Surrogate-model predictions for known or invented materials.

ML-HSE06 hybrid DFT run on amorphous Al74Ti26 oxide (remark: a learned potential made the glass) finished: estimated electronic band gap taking tail states into account = 4.41 eV
ML-r2SCAN+D3 run on a-Ga–Sb–Se (9 at.% Ga, 21 at.% Sb and 70 at.% Se) (remark: a learned potential made the glass) finished: estimated E_g excluding tail states = 1.10 eV